Estimated by a model fitted to DFT

surrogate r2SCAN run on bixbyite Sc2O3, -2 state of Sc-site Mo with an adjacent Sc vacancy finished: kinetic barrier to long-range diffusion = 2.97 eV
ML-estimated HSE06 run on β-Ga2O3, Se_O substitutional defect adjacent to the F_O substitutional defect (remark: shallow levels aren't counted) finished: transition level above valence band (+3/+1) = 1.09 eV
ML-estimated HSE06 run on θ-Al2O3, Mg_Al substitutional defect and Mo substituting for Al side by side finished: complex binding energy for total charge +1 = 1.05 eV
ML-HSE06 run on wurtzite AlN, C on N's site next to interstitial Co (remark: shallow levels aren't counted) finished: transition level below conduction band (+1/0) = 3.24 eV
ML-predicted HSE06 run on HfZrO4 [Pc], Ti in place of one Hf atom paired with Zn at a Zr site, an ordered alloy (remark: shallow levels aren't counted) finished: thermodynamic charge transition level (-3/-4) from the valence band = 5.39 eV
surrogate HSE06 run on rhombohedral LaAlO3, 1NN complex of an interstitial Na atom with a vacancy on the O sublattice (remark: shallow levels aren't counted) finished: thermodynamic +3/+1 level above the valence band = 3.32 eV
surrogate HSE06 run on rutile (TiO2), P substituting for Ti next to Zn replacing a Ti atom (remark: shallow levels aren't counted) finished: transition level above valence band (+1/-1) = 0.65 eV
surrogate HSE06 run on zinc-blende ZnTe, Y_Zn-Y_Zn pair (remark: shallow levels aren't counted) finished: transition level for +2/0 relative to the VBM = 1.79 eV
ML-estimated HSE06 run on rutile SnO2, Cl on O's site next to Re on Sn's site finished: binding energy (positive if they attract) (Cl_O(+1) + Re_Sn(+1) + e⁻ → Cl_O–Re_Sn(+1)) = -0.33 eV
ML-predicted HSE06 run on rock-salt MgO, Se replacing an O atom paired with substitutional Ti on the Mg sublattice finished: binding energy (positive if they attract) (Fermi level at the conduction band's bottom) = 0.51 eV
ML-HSE06 run on monoclinic HfO2, N atom occupying an O site next to a Ni interstitial (remark: shallow levels aren't counted) finished: ε(+2/+1) referenced to the valence band edge = 1.48 eV
ML-HSE06 run on zinc-blende AlAs, complex of substitutional Te on the As sublattice and W substituting for Al finished: binding energy of the neutral pair = 1.08 eV
ML-estimated HSE06 run on beta-Si3N4, one P atom in place of a host Si atom and Ge occupying one Si site side by side finished: stabilization energy of the pair in Ge_Si(0) + P_Si(+1) → Ge_Si–P_Si(+1) = 0.05 eV
ML-estimated HSE06 run on 3C-SiC, nearest-neighbour pair of interstitial Cr and Pt occupying one Si site (remark: shallow levels aren't counted) finished: location of ε(0/-1) above the valence band edge = 2.06 eV
surrogate HSE06 run on bixbyite In2O3, Hf on In's site next to interstitial Ni finished: equilibrium binding energy at the conduction band's bottom = 0.03 eV
ML-HSE06 run on C [Fd-3m], complex formed by substitutional silicon and substitutional vanadium finished: binding energy (positive if they attract) (between neutral defects) = -1.35 eV
ML-predicted HSE06 run on α-quartz SiO2 [P3221], nearest-neighbor pair of a Na_i interstitial and Li replacing a Si atom finished: E_B (neutral) = 7.51 eV
estimated HSE06 run on ZrSiO4 [I41/amd], Be-on-Si substitution immediately neighbouring a vacant Zr site finished: fixed-charge binding energy for Be_Si(-2) + v_Zr(0) → Be_Si–v_Zr(-2) = 1.11 eV
surrogate HSE06 run on hexagonal La2O3, Sn-on-La substitution and one Ga atom in place of a host La atom side by side (remark: shallow levels aren't counted) finished: ε(+2/+1) above the valence band maximum = 0.45 eV
surrogate HSE06 run on InGaZnO4 [P2/m], nearest-neighbor pair of calcium replacing a zinc atom and an Al_Ga substitution, an ordered alloy finished: binding energy of the complex formed via Al_Ga(0) + Ca_Zn(0) → Al_Ga–Ca_Zn(0) = 0.01 eV
estimated HSE06 run on ZnS [F-43m], As_S–V_S pair with charge -1, zinc-blende finished: migration energy = 2.76 eV
surrogate HSE06 run on monoclinic ZrO2 [P21/c], nearest-neighbor pair of carbon replacing an oxygen atom and barium in place of one zirconium atom finished: binding energy (positive if they attract) (Fermi level at mid-gap) = 3.34 eV
ML-HSE06 run on SiGe, ordered as zinc blende (the real alloy is random), K_Ge-Li_i pair finished: binding energy of the pair in charge state -1 = 1.13 eV
ML-predicted HSE06 run on bulk hexagonal BN, Fe_B-K_i pair finished: binding energy (positive if they attract) (Fermi level at mid-gap) = 1.47 eV